{"formula": "AlN/CdxZn1−xO (x = 0.1875) heterojunction on In0.1875Ga0.8125N(0001)", "xc": "ML-HSE06 + spin-orbit coupling", "remark": "this method failed a lab check", "hole barrier from the first layer into the second [eV]": -0.47}